| Formula | Symmetry | Case | Method | Result |
|---|---|---|---|---|
| Zn₅Sr₈O₁₃ | R3m, #160 | - | ML-HSE06 | estimated energy gap 3.73 eV |
| CdAl4Sb4S | R3m | (11-20) surface | ML-r2SCAN+rVV10 | E_vac − E_VBM 5.21 eV |